Machine-learning estimates, not calculations

Within ML-predicted r²SCAN+rVV10, La(111)/Ti-terminated PbTiO3(100) (remark: this method failed a lab check: a work of adhesion's change between two substrates) is found to have a work of separation of 2.4 J m-2. TiIr3(111) on SrMg2N2(0001) was studied in ML-predicted r²SCAN+rVV10 (remark: this method failed a lab check: work of separation), where its work of separation equals 1.92 J m-2. LaPt2(111) on ScPd3(111) was studied in ML-predicted r²SCAN+rVV10, where its work of separation equals 3.26 J m-2. LaCuO3(11-20) on CoAl(110) was studied in ML-predicted r²SCAN+rVV10, where its work of separation equals 3.84 J m-2. Co2B(101) on RhSi(110) was studied in ML-predicted r²SCAN+rVV10, where its work of separation equals 4.15 J m-2. Within ML-predicted r²SCAN+rVV10, ThIr5(0001) on Tb(0001) is found to have a work of separation of 5.55 J m-2. tetragonal HfO2(001) on BeSiN2(100) was studied in ML-predicted r²SCAN+rVV10, where its work of separation equals 2.42 J m-2. Within ML-predicted r²SCAN+rVV10, SrMg2Bi2(0001) on Fe2O3(0001) is found to have a work of separation of 2.46 J m-2.